Output of a DFT surrogate for possibly hypothetical materials (not first-principles results):

According to ML-r2SCAN+rVV10, CsYMo2O8 (space group Pccm) has a predicted band-gap energy of 4.0 eV. At the ML-r2SCAN+U level, the neodymium vanadium oxide NdVO3 (space group P21/m) (remark: 4f levels left out) shows a predicted band-gap energy of 1.4 eV. According to ML-DFT-r2SCAN, the erbium rhenium chromium boride Er2Re4Cr3B6 (space group R-3m) (remark: 4f levels left out) has a predicted band-gap energy of 0.0 eV. At the ML-DFT-r2SCAN level, KCN4HO5 (space group Cc) shows a predicted band-gap energy of 3.1 eV. According to ML-DFT-r2SCAN, Al3TlBi3SbO12 (space group P6322) has a predicted band-gap energy of 3.0 eV. At the ML-DFT-r2SCAN level, the sodium oxide Na7O3 (space group C2/c) shows a predicted band-gap energy of 0.0 eV. At the ML-DFT-r2SCAN level, the barium tin sulfide Ba3Sn6S4 (space group P-3m1) shows a predicted band-gap energy of 0.0 eV. At the ML-DFT-r2SCAN level, the Mg-Sc-Zn-In compound Mg12ScZn4In3 (space group R3) shows a predicted band-gap energy of 0.0 eV. According to ML-DFT-r2SCAN, N16 Nb6 Si7 (space group Fm-3m) has a predicted band-gap energy of 0.0 eV. At the ML-DFT-r2SCAN level, Na2CuP (space group Cmcm) shows a predicted band-gap energy of 0.9 eV. At the ML-DFT-r2SCAN level, Cs2 Ni1 O8 Pt1 Sc3 (space group P-1) shows a predicted band-gap energy of 1.0 eV. At the ML-DFT-r2SCAN level, O8 Rb3 Ta1 (space group I-42m) shows a predicted band-gap energy of 3.9 eV. According to ML-r2SCAN+U, the iron tin platinum telluride FeSnPtTe6 (space group P42nm) has a predicted band-gap energy of 0.0 eV. At the ML-DFT-r2SCAN level, the erbium cobalt germanide ErCo2Ge2 (space group I4/mmm) (remark: 4f levels left out) shows a predicted band-gap energy of 0.0 eV. According to ML-DFT-r2SCAN, ordered Mg0.75Cd0.25O (space group R-3m) has a predicted band-gap energy of 3.0 eV. At the ML-r2SCAN+rVV10 level, the rhodium gallium aluminum oxide RhGa2AlO6 (space group C2/c) shows a predicted band-gap energy of 2.0 eV. According to ML-r2SCAN+rVV10, the beryllium gallium tin phosphide BeGaSnP3 (space group I-42d) has a predicted band-gap energy of 1.3 eV. According to ML-DFT-r2SCAN, the manganese cobalt gallium silicide Mn2Co4GaSi (space group R-3m) has a predicted band-gap energy of 0.0 eV. According to ML-DFT-r2SCAN, S15 Se1 Sr1 Zn15 (space group Pmc21) has a predicted band-gap energy of 2.5 eV. At the ML-r2SCAN+rVV10 level, Be3 O5 Si1 (space group P21) shows a predicted band-gap energy of 7.1 eV. At the ML-r2SCAN+rVV10 level, the lithium plutonium silver chloride LiPu2Ag2Cl11 (space group C2/m) shows a predicted band-gap energy of 0.5 eV. According to ML-DFT-r2SCAN, Zr3Nb3Mo3C8 (space group P31m) has a predicted band-gap energy of 0.0 eV. At the ML-r2SCAN+rVV10 level, the Sc-Ir-Rh compound Sc8IrRh2 (space group C2/m) shows a predicted band-gap energy of 0.0 eV. According to ML-DFT-r2SCAN, NiCu4Ga (space group C2/m) has a predicted band-gap energy of 0.0 eV. At the ML-r2SCAN+rVV10 level, Ge2 Rb2 Se5 (space group Pna21) shows a predicted band-gap energy of 2.0 eV. At the ML-DFT-r2SCAN level, Ba1 La1 Mg11 Pd3 Zr1 (space group P4/mmm) shows a predicted band-gap energy of 0.0 eV. According to ML-r2SCAN+rVV10, Y8Bi3As4Se (space group R-3m) has a predicted band-gap energy of 0.0 eV. According to ML-DFT-r2SCAN, Ca26NiF54 (space group Fm-3m) has a predicted band-gap energy of 4.4 eV. At the ML-r2SCAN+U level, the chromium oxide Cr9O14 (space group R32) shows a predicted band-gap energy of 1.3 eV. According to ML-r2SCAN+rVV10, the thulium gallium nitride TmGaN2 (space group R-3m) (remark: 4f levels left out) has a predicted band-gap energy of 2.0 eV. According to ML-DFT-r2SCAN, Al1 C2 Li1 O6 (space group R-3) has a predicted band-gap energy of 5.8 eV. At the ML-rev-vdW-DF2 level, the holmium rhodium oxide Ho3RhO6 (space group R-3) (remark: 4f levels left out) shows a predicted band-gap energy of 1.8 eV.